Surrogate-model predictions for materials that may not exist (not calculations)

We ran ML-r²SCAN on Mn2Ni6V5Zn5 [R-3] and found that its R(633 nm) is 59.1 %.
We ran ML-r²SCAN on CoPtY [Pnnm] and found that its maximum plasma energy ħω_p is 2.85 eV.
We ran ML-r²SCAN on Y2InN [Cmcm] and found that its single-crystal elastic constant C44 is 58.9 GPa.
When BaCa2V2O8 [R-3] is calculated with ML-r2SCAN+U, the max. atomic moment is 0.93 μ_B.